Predictions of a model fitted to DFT for possibly hypothetical materials:

We ran ML-DD-RSH-CAM on the point defect C(As) in As2IrRhTi2 (Pm) (remark: further charges may be stable) and found that its (-/0) thermodynamic transition level above the valence band edge is 0.29 eV.
We ran ML-r2SCAN+D3 on a-As36Sb14S50 (remark: a learned potential made the glass) and found that its estimated band gap excluding tail states is 1.83 eV.
We ran ML-r2SCAN+rVV10 on the Cu(110)/PbI2 monolayer contact and found that its unrelaxed work of separation W_sep is 0.52 J/m2.
We ran ML-r2SCAN+rVV10 with HSE06 band edges on P6422 TaSi2(10-10) on R-3m Tl2O(0001) (remark: this method failed a lab check) and found that its Schottky barrier to the conduction band is -0.24 eV.
When S vacancy in KTaSiS5 (P-1) (in the growth that favours it most) is calculated with ML-r2SCAN+rVV10 with HSE06 band edges (remark: further charges may be stable), the defect formation energy at mid-gap is 0.15 eV.
When Se12Cs12Te2O2 (Imm2) is calculated with ML-DFT-HSE06, the estimated bandgap is 2.02 eV.
We ran ML-HSE06 on a learned potential's paths on diffusion of interstitial In in Al8As16GaIn7 (P-4) (ion charge: 1, path: the easiest) and found that its barrier height for migration is 0.87 eV.
When HfI6V (P-31m) is calculated with ML-r2SCAN+U+rVV10, the estimated bandgap is 1.77 eV.
We ran ML-r2SCAN+rVV10 on a (100) slab of CdIn2Se4 (cadmium indium selenide) (I-4) and found that its E_vac − E_VBM is 6.08 eV.
When a (011) slab of AlNi2Ti3 (Pmc2_1) is calculated with ML-DFT-r2SCAN, the γ_surf is 2.15 J/m2.
We ran ML-r2SCAN+rVV10 with HSE06 band edges on cubic BaS(100)/tetragonal SnO2(100) and found that its valence band offset ΔEv (positive if lower in SnO2) is 2.41 eV.
We ran ML-r2SCAN+rVV10 on half-Heusler TaRuSb(110) on orthorhombic ZnGeN2(100) (remark: this method failed a lab check) and found that its ideal work of separation (W_sep) is 2.47 J/m2.
We ran ML-DFT-r2SCAN on a crystalline IrCd gate on amorphous HfO2, interfacial oxygen 4.5 nm⁻² (remark: a learned potential made the glass) and found that its unrelaxed work of separation is 2.55 J/m2.
When a-Si24Ge16Sb10Te50 is calculated with an ML model of a learned potential, the volumetric mass density is 4.76 g cm⁻³.
We ran ML-r2SCAN+rVV10 on Sn(100)/MgF2(110) (rutile type) (remark: this method failed a lab check) and found that its separation work is 0.37 J/m2.
We ran ML-DFT-r2SCAN on Nb12Si11Y (C2/c) and found that its shear modulus is 117 GPa.